Read every value below as a machine-learned estimate of what the stated method would give, not as a calculation or measurement. Some random noise has been added.

The value we adopt for the ML-r2SCAN meta-GGA segregation energy (negative when the best interface site is more stable than a site inside the semiconductor) of a substitutional Be atom at the boundary between Si(111) and a film of Sc5Si3 (remark: an idealized interface) is -1.47 eV.
Checked the ML-HSE06 hybrid DFT E_b (energy released on pairing) for neutral defects for Cu on W's site next to interstitial Mn in 2H-WSe2 (P63/mmc) and got 3.47 eV.
The ML-HSE06 hybrid DFT functional places the pairing energy (neutral defects, positive = bound) for a Br_{Si}-O_{Si} pair in diamond cubic Si at 2.7 eV.
For Ru_In-S_i in zinc-blende indium(III) phosphide, the pair binding energy (neutral defects, positive = bound) at the ML-HSE06 hybrid DFT level of theory is 0.95 eV.
In the case of a pair made of hydrogen at the oxygen position and a platinum interstitial defect in cubic scandium sesquioxide, the binding energy E_b (neutral pair from neutral constituents, > 0 is attractive) from ML-HSE06 hybrid DFT is 5.1 eV.
Method: ML-HSE06 hybrid DFT; property: pair binding energy (positive means attraction) for neutral pair from neutral constituents; structure: Mg on Ti's site next to interstitial B in anatase TiO2 (I41/amd); value: 4.7 eV.
The short answer is that the ML-HSE06 hybrid DFT interstitial detachment energy (cost of moving the added interstitial far from the cluster, all species neutral) for a cluster of four Sb substituted next to a vacancy in diamond-cubic germanium (#227) after capturing an extra Na atom between lattice sites is 1.02 eV.
Note that the ML-HSE06 hybrid DFT binding energy Eb (neutral pair from neutral constituents, energy cost of separating the pair) for the Cᵢ–Pt_Ge pair in zinc-blende Si₀.₅Ge₀.₅ (ordered mixed crystal) is 1.0 eV.
With ML-r2SCAN meta-GGA, the relaxed work of separation for Ni(111) bonded to BaF2(111) with Mn at an areal density of 7.6 nm^-2 in between (remark: not checked against measurements) is about 0.71 J/m^2.
The ML-HSE06 hybrid DFT result for the pair binding energy (neutral pair from neutral constituents, energy released on pairing) of the In–Y complex (In$_{\mathrm{N}}$–Y$_{\mathrm{Si}}$) in sinoite (disilicon dinitride oxide) is 3.77 eV.
For reference, the ML-HSE06 hybrid DFT binding energy (neutral pair from neutral constituents, energy released on pairing) for Cd on Ge's site next to P on Si's site in zinc-blende SiGe (F-43m, an ordered alloy) is 1.9 eV.
When an interstitial Zr atom at the junction of Fe3Si and Si(111) (remark: an idealized interface) is treated with ML-r2SCAN meta-GGA, the bulk-to-interface transfer energy (dopant energy at the best interface site minus that in the semiconductor) is -4.0 eV.
Result for the complex formed by lanthanum on the titanium site and nickel in an interstitial position in anatase titanium(IV) oxide (No. 141), ML-HSE06 hybrid DFT level, complex binding energy (neutral pair from neutral constituents, positive means attraction): 3.9 eV.
ML-HSE06 hybrid DFT | the La_{Ge}-Ag_{i} complex in α-germanium | binding energy (positive if they attract) (between neutral defects) | about 2.0 eV
Density functional theory with ML-HSE06 hybrid DFT puts the binding energy (positive if they attract) (between neutral defects) for interstitial Co next to interstitial Li in BN (F-43m) at 2.19 eV.
